Properties predicted by machine learning for materials that may not exist (not first-principles results).

- Ga2Hg3S6 (001) (space group P21), from the bulk band edges: ML-r²SCAN valence band maximum below the vacuum level 6.10 eV
- film of hexagonal CrSb(0001) on tetragonal IrO2(110): ML-r²SCAN+rVV10 (remark: this method failed a lab check) work of separation per unit area 3.44 J m-2